In place of calculations or measurements, all entries below give a machine-learned model's estimate of what the named method would yield. Some random noise has been added.

For a system consisting of a film of Al3Sc(111) on TiSi(001) (FeB structure) with 5.0 B atoms per square nanometre at the interface (remark: not checked against measurements), the ML-predicted r2SCAN work of separation is 2.52 J/m².
When a pair of adjacent defects in monolayer MoSe2 comprising an added W atom on top of the layer and a single Se vacancy (remark: all defects neutral) is treated with ML-predicted HSE06, the defect-defect binding energy is 1.81 eV.
If you need the neutral-pair binding energy (positive when the pair is more stable than its separate neutral parts) for the vanadium-on-Si substitution adjacent to the Co interstitial in SiGe (F-43m), ML-predicted HSE06 gives 1.43 eV.
Property: pair dissociation energy (energy needed to split the neutral pair into isolated neutral defects); system: an interstitial F atom directly beside the Ta_i defect in SiGe, ordered as zinc blende (the real alloy is random); ML-predicted HSE06 value: 1.47 eV.
